Machine-learning estimates, not calculations

Task: estimate the ML-HSE result for the Be-In pair (BeSi–InSi) in diamond cubic elemental silicon (remark: shallow levels aren't counted).
Answer: (-/2-) double acceptor level above the valence band 0.58 eV

Task: estimate the ML-predicted HSE result for the C-Ni pair (CN–NiB) in hexagonal boron nitride (remark: shallow levels aren't counted).
Answer: (+/0) donor level above the valence band 0.64 eV

Task: estimate the ML-HSE result for the Hf-In pair (HfO–InHf) in HfSiO4 (hafnium(IV) silicate) (#141) (remark: shallow levels aren't counted).
Answer: (3+/+) transition level above the valence band 3.48 eV

Q: What does ML-HSE give for In on Hf's site next to Ta on Zr's site in HfZrO4 (Pc) (an ordered alloy) (remark: shallow levels aren't counted)?
A: The (4-/5-) transition level above the valence band is 5.58 eV.

Q: What does surrogate HSE give for the K-Sn pair (KC–SnC) in C (carbon) (#227) (remark: shallow levels aren't counted)?
A: The (2-/3-) triple acceptor level above the valence band is 5.06 eV.

Task: estimate the ML-HSE result for As on O's site next to interstitial N in monoclinic ZrO2 (P21/c) (remark: shallow levels aren't counted).
Answer: (8+/7+) transition level above the valence band 0.46 eV

Q: What does ML-HSE give for F on Te's site next to Ga on Cd's site in zinc-blende CdTe (F-43m) (remark: shallow levels aren't counted)?
A: The (2+/0) transition level above the valence band is 1.07 eV.

Task: estimate the ML-predicted HSE result for the Zn-H pair (Zn_Si–H_i) in alpha-quartz silicon(IV) oxide (remark: shallow levels aren't counted).
Answer: (+/0) donor level above the valence band 0.74 eV